Sc<sub>5</sub>O<sub>2</sub>NS<sub>4</sub>(001) (No. 12), from the bulk band edges
functional: ML-r2SCAN meta-GGA
ionization energy: 6.2 eV

amorphous Hf35Al29Y24Sc12 oxynitride with 37% N
functional: ML-r2SCAN+rVV10
remark: a learned potential made the glass
formation energy: -2.9 eV/atom

Sc<sub>8</sub>Sb<sub>7</sub>N (No. 216)
functional: ML-r2SCAN meta-GGA
bulk modulus: 64 GPa

Ca3Al2O6 (C2/m)
functional: ML-r2SCAN meta-GGA
shear modulus: 52 GPa